Predictions of a model fitted to DFT for real and hypothetical materials (not calculations)

C6H9N5O4 (P-1, no. 2)
functional: ML-r2SCAN
average linear thermal expansion coefficient at 300 K: 20.8 ppm/K

PbMo3O7 (P2_1/m, no. 11)
functional: ML-r2SCAN
average linear thermal expansion coefficient at 300 K: 6.1 ppm/K

TiGeO4 (I4_1/a, no. 88)
functional: ML-r2SCAN, quasi-harmonic to first order
αV/3 at 300 K (r2SCAN): 6.2 ppm/K

Rh3Pt5 (I-4m2, no. 119)
functional: ML-r2SCAN
average linear thermal expansion coefficient at 300 K: 9.1 ppm/K

NaTaO3 (R3c, no. 161)
functional: ML-r2SCAN
average linear thermal expansion coefficient at 300 K: 11.3 ppm/K

BaYF4 (I4_1/amd, no. 141)
functional: ML-r2SCAN, quasi-harmonic to first order
αV/3 at 300 K (r2SCAN): 17.3 ppm/K

ScHfSb2 (R-3m, no. 166)
functional: ML-r2SCAN+rVV10
average linear thermal expansion coefficient at 300 K: 9.8 ppm/K

BeAl4SbAs3Te (Cm, no. 8)
functional: ML-r2SCAN+rVV10, quasi-harmonic to first order
αV/3 at 300 K (r2SCAN): 5.1 ppm/K

Lu2Ge (P-62m)
functional: ML-r2SCAN, quasi-harmonic to first order
αV/3 at 300 K (r2SCAN): 11.6 ppm/K

LaFeCo9Ni (P-43m, no. 215)
functional: ML-r2SCAN, quasi-harmonic to first order
αV/3 at 300 K (r2SCAN): 13.1 ppm/K

LaSnB2MoO8 (R-3, no. 148)
functional: ML-r2SCAN, quasi-harmonic to first order
αV/3 at 300 K (r2SCAN): 3.7 ppm/K

Be4BPS4 (R3m, no. 160)
functional: ML-r2SCAN, quasi-harmonic to first order
αV/3 at 300 K (r2SCAN): 5.6 ppm/K

YRhPtAu (Pmmm, no. 47)
functional: ML-r2SCAN, quasi-harmonic to first order
αV/3 at 300 K (r2SCAN): 11.0 ppm/K

Ni6In2N (P4/mmm, no. 123)
functional: ML-r2SCAN, quasi-harmonic to first order
αV/3 at 300 K (r2SCAN): 12.8 ppm/K

Ta4MnV4WS16 (P-1, no. 2)
functional: ML-r2SCAN+rVV10
average linear thermal expansion coefficient at 300 K: 9.3 ppm/K

BaNi2Ge (R-3m, no. 166)
functional: ML-r2SCAN, quasi-harmonic to first order
αV/3 at 300 K (r2SCAN): 12.6 ppm/K